Calculated results with some random noise added

Compound, Space group, System, Theory, Remark, Result
2H-molybdenum disulfide, P63/mmc, pair made of a Mo vacancy and a Mo vacancy, approximate hybrid DFT (HSE06), v_Mo–v_Mo(-1) can rearrange into a lower defect; v_Mo–v_Mo can rearrange into a lower defect; the host may rearrange around v_Mo–v_Mo(-1), (0/-1) level relative to the valence band maximum 0.12 eV
cubic diamond (carbon), -, pair made of Mg on a lattice site and a monovacancy, approximate hybrid DFT (HSE06), Mg_C–v_C(-3) may not be converged; Mg_C–v_C(-4) may not be converged, (-3/-4) level relative to the valence band maximum 5.32 eV
BN, F-43m, S on N's site next to a vacancy of N, approximate hybrid DFT (HSE06), S_N–v_N can rearrange into a lower defect; at or just beyond a band edge in HSE06, (+3/+2) level relative to the valence band maximum 0.26 eV
alpha-quartz silica, P3221, pair made of substitutional Sn on the Si site and interstitial Li, approximate hybrid DFT (HSE06), the host may rearrange around Sn_Si–Li_i(-1), (0/-1) level relative to the valence band maximum 4.83 eV
silicon, -, pair made of Ge on a lattice site and Zn on a lattice site, approximate hybrid DFT (HSE06), -, (+1/0) level relative to the valence band maximum -0.37 eV
4H-silicon carbide, -, pair made of interstitial N and interstitial O, approximate hybrid DFT (HSE06), N_i–O_i can rearrange into a lower defect; the host may rearrange around N_i–O_i(+1), (+2/+1) level relative to the valence band maximum 0.63 eV
cubic yttrium oxide, -, pair made of substitutional N on the O site and substitutional Si on the Y site, approximate hybrid DFT (HSE06), -, (+1/0) level relative to the valence band maximum 2.25 eV
monoclinic zirconia, P21/c, pair made of substitutional F on the O site and interstitial F, approximate hybrid DFT (HSE06), F_O–F_i can rearrange into a lower defect, (0/-1) level relative to the valence band maximum 5.08 eV